ML estimates (not calculations)

We ran ML-r2SCAN+rVV10 on melt-quenched amorphous calcium silicon niobium oxide (Si/(Ca+Si+Nb) = 0.42, Nb/(Ca+Si+Nb) = 0.16) (remark: a learned potential made the glass) and found that its volumetric mass density is 3.16 g/cm^3.
We ran ML-r2SCAN+rVV10 on melt-quenched amorphous Se-Si-S (12 at.% Si and 9 at.% S, balance Se) (remark: a learned potential made the glass) and found that its volumetric mass density is 3.71 g/cm^3.
When the (10-10) surface of Hf6AlBi2 (space group P-62m) is calculated with an ML model of the study of adsorption in HSE06+D4 (starting from r2SCAN's structures), the H adsorption energy (HSE06+D4) is -1.50 eV.
We ran ML-r2SCAN with HSE06 band edges on ScNiSi on a β-Ga2O3(100) substrate (remark: this method failed a lab check) and found that its n-type Schottky barrier height is 0.07 eV.